Approximate values: calculated results with some random noise added.

In this work, the E_rel (lowest found at r = 3.85 Å, q = +1, zero at the nearest pair) for a lanthanum–germanium defect pair (La(Al)–Ge(Al)) in α-Al2O3 (R-3c, #167) at the approximate r²SCAN level is about 0.7 eV.
Approximate r2SCAN with HSE06 band edges | AlN(10-10) with a PdGa5 overlayer (remark: this method failed its lab check) | hole barrier height | about 2.6 eV
Approximate HSE06 predicts the metastable (+3/+2) CTL above the VBM for a hydrogen–nitrogen defect pair (H(i)–N(O)) in monoclinic ZrO2 to be 0.1 eV.
For reference, the approximate HSE06 (-2/-4) CTL above the VBM for a scandium–gallium defect pair (Sc(Hf)–Ga(Hf)) in ordered Hf0.5Zr0.5O2 (Pc, #7, ordered alloy) (remark: Ga_Hf–Sc_Hf(-4) can rearrange into a lower defect; some electrons of Ga_Hf–Sc_Hf(-4) may be the host's own; the host may rearrange around Ga_Hf–Sc_Hf(-4)) is 5.64 eV.
System: a fluorine–fluorine defect pair (F(S)–F(S)) in molybdenite (MoS2) (P63/mmc, #194) (remark: F_S–F_S(+2) has its parts in two layers); functional: approximate HSE06; binding energy of the complex (> 0 is attractive) for F(S)^{+1} + F(S)^{+1} -> (F(S)-F(S))^{+2}: -0.13 eV.
Applied to S for Si in plane 4 (site 8, with 4 Si as neighbours) at a contact of amorphous Ti0.50Si0.50 on Si, wide sample 9, approximate r2SCAN (VASP, relaxed) gives the segregation energy relative to the bulk as about -0.53 eV.
When a boron–boron defect pair (B(Ge)–B(Ge)) in Ge is treated with approximate r²SCAN, the E_rel (lowest found at r = 5.68 Å, q = -2, zero at the nearest pair) is -0.65 eV.
Modelling chlorine interstitial migration in LaAlO3 (R-3c, #167, rhombohedral, singly negative) (remark: The lowest form's or the saddle's largest moves, in the smaller cell and then in HSE06, add up to over 0.8 Å, so HSE06's value is less sure) with approximate HSE06, one finds that the E_m (3D) is 0.63 eV.
Within the approximate r²SCAN approximation, the E_seg (relative to bulk Si0.5Ge0.5) for phosphorus replacing germanium or silicon at the interface of Si0.5Ge0.5 grown on (001)-oriented germanium (1.55 x 10^14 cm^-2) (remark: the alloy is an ordered stand-in) takes the value -0.03 eV.
